amorphous Zn68Zr21In11 oxide; ML-r²SCAN+rVV10 (remark: a learned potential made the glass); Young's modulus 102 GPa
amorphous 69TiO₂·31PbO; ML-r²SCAN+rVV10 (remark: a learned potential made the glass); Young's modulus 74 GPa
amorphous 44.9Ga₂O₃·52.2ZnO·2.9SnO₂; ML-r²SCAN+rVV10 (remark: a learned potential made the glass); Young's modulus 103 GPa
amorphous 40Al₂O₃·33.9Sc₂O₃·26.1SiO₂; ML-r²SCAN+rVV10 (remark: a learned potential made the glass); Young's modulus 126 GPa
amorphous Si₀.₄₄La₀.₂₈Hf₀.₂₈O₁.₁₁₁N₀.₄₉₉; ML-r²SCAN+rVV10 (remark: a learned potential made the glass); Young's modulus 108 GPa
amorphous Na₁₃B₂₇C₃₂N₂₈ (mass density 2.765 g cm⁻³); ML-r²SCAN+rVV10 (remark: a learned potential made the glass); Young's modulus 301 GPa
amorphous Sb₁₅Te₅₇Se₂₈; ML-r²SCAN+rVV10 (remark: a learned potential made the glass); Young's modulus 19.1 GPa
amorphous 46B₂O₃·54SiO₂; ML-r²SCAN+rVV10 (remark: a learned potential made the glass); Young's modulus 33.9 GPa
amorphous Al92La8 oxide; ML-r²SCAN+rVV10 (remark: a learned potential made the glass); Young's modulus 144 GPa
amorphous 59MgO·41ZnO; ML-r²SCAN+rVV10 (remark: a learned potential made the glass); Young's modulus 107 GPa
amorphous In32Sb23Te45; ML-r²SCAN+rVV10 (remark: a learned potential made the glass); Young's modulus 28.5 GPa
amorphous Sn44Ca30S26 oxide; ML-r²SCAN+rVV10 (remark: a learned potential made the glass); Young's modulus 74 GPa
amorphous 37Ta₂O₅·57.5WO₃·5.5BaO; ML-r²SCAN+rVV10 (remark: a learned potential made the glass); Young's modulus 56 GPa
amorphous Sn12Te88; ML-r²SCAN+rVV10 (remark: a learned potential made the glass); Young's modulus 21.3 GPa
amorphous 73.9Al₂O₃·26.1TiO₂; ML-r²SCAN+rVV10 (remark: a learned potential made the glass); Young's modulus 158 GPa
amorphous Ge₁₇Sb₁₆Se₆₇; ML-r²SCAN+rVV10 (remark: a learned potential made the glass); Young's modulus 15.8 GPa
amorphous Zn₆Si₃₀Se₃₅S₂₉; ML-r²SCAN+rVV10 (remark: a learned potential made the glass); Young's modulus 16.0 GPa
amorphous Ge₃₆As₃₅Te₂₉; ML-r²SCAN+rVV10 (remark: a learned potential made the glass); Young's modulus 32.8 GPa
amorphous Ge₄₉Si₂₉Te₇Se₁₅; ML-r²SCAN+rVV10 (remark: a learned potential made the glass); Young's modulus 66 GPa
amorphous Si₀.₅₆Al₀.₄₄O₁.₁₆₆N₀.₄₁; ML-r²SCAN+rVV10 (remark: a learned potential made the glass); Young's modulus 140 GPa
amorphous 87TiO₂·13MgO; ML-r²SCAN+rVV10 (remark: a learned potential made the glass); Young's modulus 124 GPa
amorphous 58Al₂O₃·42Ta₂O₅; ML-r²SCAN+rVV10 (remark: a learned potential made the glass); Young's modulus 119 GPa
amorphous 58ZrO₂·14.8Ta₂O₅·23.7SrO·3.6Al₂O₃; ML-r²SCAN+rVV10 (remark: a learned potential made the glass); Young's modulus 103 GPa
amorphous 49.1HfO₂·19.8Al₂O₃·31.1SiO₂; ML-r²SCAN+rVV10 (remark: a learned potential made the glass); Young's modulus 122 GPa